Estimates, from a fitted model

Using Bi<sub>2</sub>Te<sub>2</sub>Ru<sub>2</sub>S<sub>3</sub> (P-3m1, #164)? Its ML-estimated Vickers hardness H_V is 1.74 GPa.
Answer: the room-temperature ML-estimated thermal conductivity of LaInTeO<sub>6</sub> is 6.0 W/(m K).